Estimates, from a fitted model

ML-estimated highest phonon frequency [cm⁻¹]
Li3Ga(PO4)2 is 1184
Ir6Sb (Pm-3m, No. 221) is 210
H3Mn2O9P3Pb is 1862
Mg2As1.87P0.13O7 (C2/m, No. 12) is 1070
La10S19 is 361
LiNO2 is 1378
BrGdO4 (I41/amd, No. 141) is 808
PrSi6 is 473
Se2Sr is 239
BaSiN0.72As1.28 is 863
Ga4Te is 229
Cs3Se4V is 366
La2MnNi0.2Co0.8O6Pb0.1 is 648
B4Co3GdO12 (R32, No. 155) is 1335
PtRbSi2 is 547
CeN2Ni is 643
Mg2As0.1P1.9O7 is 1219
EuO3Rb2 (Cmc21, No. 36) is 561
Ag4IrNb is 235
cesium tetrachlorochromate(II) is 300
C5Ce2Li4O15 is 1508
BiI2.8F0.2 is 204
GaSe0.9Br7Te0.1 (Pc, No. 7) is 294
B12Fe4O25Sb is 1273
Cl5K3Pb is 205
O9RbRu3 is 774
IrK3O8 is 895
C20CoCsLi3 is 1837
Ba0.2Sr0.8SnO3 is 758
BiMgO3 is 605
DyFeSe3 is 242
Cl4InK (P21/c) is 316